Machine-learning estimates, not calculations

Task: estimate the ML-r2SCAN result for Se_C–V_C pair [-2] in C (Fd-3m) (diamond-cubic).
Answer: kinetic barrier to long-range diffusion 8.85 eV